Rough figures, taken from calculations and perturbed at random.

Approximate r²SCAN+rVV10 with HSE06 band edges electron barrier from HfSSe into Mo0.25W0.75S2 for Mo0.25W0.75S2 on HfSSe: about 0.84 eV.
Entry for the GeS/GaS vdW heterojunction: approximate r²SCAN+rVV10 with HSE06 band edges electron barrier from GaS into GeS = about 0.73 eV.
Going by approximate r²SCAN+rVV10 with HSE06 band edges, the electron barrier from GeSe into In2Se3-tet for the In2Se3-tet/GeSe vdW heterojunction should be -0.8 eV.
The table lists the approximate r²SCAN+rVV10 with HSE06 band edges electron barrier from HgI2 into BiOCl for BiOCl on HgI2 as -0.3 eV.
Checked the approximate r²SCAN+rVV10 with HSE06 band edges electron barrier from SnS into YOI for YOI on SnS and got 0.61 eV.
Property: electron barrier from antimonene into MgAl2S4; system: MgAl2S4 on antimonene; approximate r²SCAN+rVV10 with HSE06 band edges value: about 0.4 eV.
The approximate r²SCAN+rVV10 with HSE06 band edges functional places the electron barrier from SnS2 into BiOCl for BiOCl on SnS2 at 0.6 eV.
Going by approximate r²SCAN+rVV10 with HSE06 band edges, the electron barrier from MoSi2N4 into phosphorene for the phosphorene/MoSi2N4 vdW heterojunction should be about -0.13 eV.
For Cu2WS4 on HfSe3, the approximate r²SCAN+rVV10 with HSE06 band edges electron barrier from HfSe3 into Cu2WS4 is 1.2 eV.
Approximate r²SCAN+rVV10 with HSE06 band edges | the MoSSe/PdS2 vdW heterojunction | electron barrier from PdS2 into MoSSe | 0.18 eV
We report the approximate r²SCAN+rVV10 with HSE06 band edges electron barrier from Ca(OH)2 into AlOCl for the AlOCl/Ca(OH)2 vdW heterojunction as about -0.39 eV.
Estimated electron barrier from MoSeTe into PtSeTe for the PtSeTe/MoSeTe vdW heterojunction (approximate r²SCAN+rVV10 with HSE06 band edges): about -0.06 eV.
Note that the approximate r²SCAN+rVV10 with HSE06 band edges electron barrier from SiH into LaOCl for the LaOCl/SiH vdW heterojunction is about 0.4 eV.
In the case of the Mo0.5W0.5Se2/MoSe2 vdW heterojunction, the electron barrier from MoSe2 into Mo0.5W0.5Se2 from approximate r²SCAN+rVV10 with HSE06 band edges is about 0.1 eV.
The electron barrier from Mo0.5W0.5S2 into SrFI obtained with approximate r²SCAN+rVV10 with HSE06 band edges for SrFI on Mo0.5W0.5S2 is about 2.38 eV.
Evaluating the electron barrier from MoTeS into WSi2N4 for the WSi2N4/MoTeS vdW heterojunction with approximate r²SCAN+rVV10 with HSE06 band edges gives 1.32 eV.
